Neural-network predictions for real and hypothetical materials (not first-principles results):

We ran ML-r²SCAN on ScPd<sub>4</sub>Zn<sub>3</sub> (R-3m) and found that its enthalpy of formation is -0.68 eV/atom.
We ran ML-r2SCAN with HSE06 band edges on Ir on β-Ga<sub>2</sub>O<sub>3</sub>(010) (remark: this method failed a lab check) and found that its n-type SBH is 1.15 eV.